Surrogate-model predictions (not first-principles results)

Task: estimate the ML-r2SCAN+rVV10 result for Zr2IrS2 (R-3m).
Answer: shear elastic modulus 30.3 GPa

Q: What does ML-DFT-r2SCAN give for SmNi3B2 (P6/mmm)?
A: The shear elastic modulus is 90 GPa.

Q: What does ML-DFT-PBEsol give for Al5Pt2Rh3 (I-43m)?
A: The shear elastic modulus is 70 GPa.

Q: What does ML-DFT-r2SCAN give for NaB3O3(OH)4 (C2/c, No. 15)?
A: The shear elastic modulus is 18.4 GPa.

Task: estimate the ML-DFT-r2SCAN result for thulium lead oxide (Tm3PbO) (Pm-3m, No. 221).
Answer: shear elastic modulus 30.4 GPa

Task: estimate the ML-r2SCAN+U result for gadolinium bismuth copper oxide (GdBiCuO4) (P2_13, No. 198).
Answer: shear elastic modulus 38.7 GPa

Q: What does ML-DFT-r2SCAN give for intermetallic Mo3Ni13 (Pm-3, No. 200)?
A: The shear elastic modulus is 95 GPa.

Q: What does ML-DFT-PBEsol give for lithium cobalt hydride (LiCoH2) (P4/mmm, No. 123)?
A: The shear elastic modulus is 74 GPa.